{"formula": "RbCeGeSe4", "sg": "P4/nbm", "xc": "ML-DFT-r2SCAN", "bulk modulus [GPa]": 21}
{"formula": "Ga9Sn3Te4As8", "sg": "C2/m", "xc": "ML-DFT-r2SCAN", "bulk modulus [GPa]": 34}